Rough figures, taken from calculations and perturbed at random

m-hafnium oxide, C_{O}–W_{Hf} pair
functional: approximate HSE
remark: C_O–W_Hf can rearrange into a lower defect
pairing energy (positive means attraction) for neutral pair from neutral constituents: 3.71 eV

4H-silicon carbide (space group No. 186), As_{Si}–Cl_{C} pair
functional: approximate HSE
(2+/3+) thermodynamic transition level above the valence band edge: 1.02 eV

alpha-Al2O3 (space group R-3c), C on O's site next to Zn on Al's site
functional: approximate HSE
pairing energy (positive means attraction) for C_{O}[2+] + Zn_{Al}[-] -> (C_{O}–Zn_{Al})[+]: 0.93 eV